Machine-learning estimates, not calculations

Compound; Space group; System; Method; Remark; Ε(-1/-2) above the valence band maximum [eV]
CaF2; Fm-3m; Cl on F's site next to P on F's site; ML-HSE06; shallow levels aren't counted; 6.07